Learned estimates of DFT results for materials that may not exist (not simulated directly).

ML-r²SCAN+rVV10 run on I4/mmm Mn3Ga(100) on Cmcm Zr3AlN(001) (remark: this method failed a lab check) finished: work of separation (WoS) = 3.04 J/m2
ML-r²SCAN run on Hf12CuZn6 (space group Im-3, No. 204) finished: predicted Eg = 0.00 eV